Estimates for ideal, clean interfaces

Q: What does ML-r2SCAN+rVV10 give for P-31m SrSb2O6(10-12) on F-43m BeSe(110)?
A: The work of interfacial separation is 1.3 J/m^2.